Estimated by a model fitted to DFT

According to ML-predicted r2SCAN+rVV10, LaS(100) [Fm-3m] on CdGeAs2(100) [I-42d] (remark: this method failed a lab check: work of separation) has a work of separation of 1.41 J/m².
At the ML-predicted r2SCAN+rVV10 level, Cmcm YGe3(010) on P63mc MgTe(11-20) (remark: this method failed a lab check: work of separation) shows a work of separation of 0.75 J/m².
At the ML-predicted r2SCAN+rVV10 level, CaWO4(001) [I41/a] on NaCl(110) [Fm-3m] shows a work of separation of 0.33 J/m².
According to ML-predicted r2SCAN+rVV10, MnIr(112) [P4/mmm] on Cu(110) [Fm-3m] has a work of separation of 3.53 J/m².
At the ML-predicted r2SCAN+rVV10 level, V3B2(110) [P4/mbm] on Ti3AlC(110) [Pm-3m] shows a work of separation of 5.53 J/m².
According to ML-predicted r2SCAN+rVV10, LaZn5(0001) [P6/mmm] on ZrB12(111) [Fm-3m] has a work of separation of 4.13 J/m².
According to ML-predicted r2SCAN+rVV10, CuZn(110) on BN(0001) (layered boron nitride structure) (remark: this method failed its lab check) has a work of separation of 0.37 J/m².
According to ML-predicted r2SCAN+rVV10, Nb2Se(001) [C2/m] on HfC(100) [Fm-3m] has a work of separation of 1.67 J/m².
At the ML-predicted r2SCAN+rVV10 level, CuAu(001) [P4/mmm] on K3Bi(0001) [P63/mmc] (remark: this method failed a lab check: work of separation) shows a work of separation of 1.15 J/m².
At the ML-predicted r2SCAN+rVV10 level, Cu6Sn5(110) [C2/c] on YSi2(001) [I41/amd] shows a work of separation of 2.08 J/m².
At the ML-predicted r2SCAN+rVV10 level, Pd4Se(100) [P-421c] on Pd(100) [Fm-3m] shows a work of separation of 3.55 J/m².
According to ML-predicted r2SCAN+rVV10, Fd-3m LaNi2(100) on Cmc21 MoP2(010) has a work of separation of 3.19 J/m².
At the ML-predicted r2SCAN+rVV10 level, Ta2Se(001) [P4/nmm] on BaZrO3(100) [Pm-3m] (remark: this method failed a lab check: work of separation) shows a work of separation of 0.46 J/m².
At the ML-predicted r2SCAN+rVV10 level, P6/mmm LaCu2(10-11) on Im-3m Mo(110) shows a work of separation of 3.11 J/m².
At the ML-predicted r2SCAN+rVV10 level, BaTe(100) [Fm-3m] on CsPbCl3(100) [Pm-3m] shows a work of separation of 0.47 J/m².
At the ML-predicted r2SCAN+rVV10 level, Cmc21 Bi2GeO5(100) on Pbcn Rh2O3(100) shows a work of separation of 2.01 J/m².
At the ML-predicted r2SCAN+rVV10 level, P4/mbm Mo3B2(110) on P213 CoSi(100) shows a work of separation of 4.68 J/m².
According to ML-predicted r2SCAN+rVV10, Co2AlSi2(0001) [P-3m1] on Na2S(111) [Fm-3m] (remark: this method failed a lab check: work of separation) has a work of separation of 0.44 J/m².
According to ML-predicted r2SCAN+rVV10, ScGe2(010) [Cmcm] on Co2Al9(001) [P21/c] has a work of separation of 2.92 J/m².
At the ML-predicted r2SCAN+rVV10 level, Pt(110) [Fm-3m] on ScAs(100) [Fm-3m] shows a work of separation of 3.24 J/m².
At the ML-predicted r2SCAN+rVV10 level, CuS(0001) [P63/mmc] on TaSi2(10-10) [P6422] shows a work of separation of 2.58 J/m².
At the ML-predicted r2SCAN+rVV10 level, Nb(110) [Im-3m] on LaSe(100) [Fm-3m] shows a work of separation of 1.91 J/m².
At the ML-predicted r2SCAN+rVV10 level, Ta5N6(0001) [P63/mcm] on NaI(110) [Fm-3m] (remark: this method failed a lab check: work of separation) shows a work of separation of 0.95 J/m².
At the ML-predicted r2SCAN+rVV10 level, FeNi(001) [P4/mmm] on NdGa2(0001) [P6/mmm] shows a work of separation of 3.13 J/m².
According to ML-predicted r2SCAN+rVV10, P63/m Nb3S4(10-10) on I41/amd Sn(101) has a work of separation of 1.45 J/m².
According to ML-predicted r2SCAN+rVV10, Er(10-10) [P63/mmc] on Rb2PtC2(10-10) [P-3m1] (remark: this method failed a lab check: work of separation) has a work of separation of 0.74 J/m².
According to ML-predicted r2SCAN+rVV10, Tb2O2Te(102) [I4/mmm] on ThCu2P2(10-11) [P-3m1] has a work of separation of 1.13 J/m².
According to ML-predicted r2SCAN+rVV10, Pt(111)/ruthenium diboride-structured RuB2(210) (remark: this method has passed no lab check, and failed one on pairs that react) has a work of separation of 4.07 J/m².
According to ML-predicted r2SCAN+rVV10, Ta4N5(100) [I4/m] on La2O2Te(101) [I4/mmm] (remark: this method failed a lab check: work of separation) has a work of separation of 1.4 J/m².
At the ML-predicted r2SCAN+rVV10 level, Pm-3m ScRh3(110) on Pm-3m KZnF3(100) (remark: this method failed a lab check: work of separation) shows a work of separation of 1.76 J/m².
At the ML-predicted r2SCAN+rVV10 level, Fm-3m VH2(111) on I41/amd TiO2(101) (remark: this method failed a lab check: work of separation) shows a work of separation of 0.93 J/m².
At the ML-predicted r2SCAN+rVV10 level, Fm-3m Co(111) on Fm-3m MnO(100) (remark: this method failed a lab check: work of separation) shows a work of separation of 1.45 J/m².